PdS2Zn (121) (space group P42/m, No. 84) / ML-r2SCAN / γ_surf 0.6 J m-2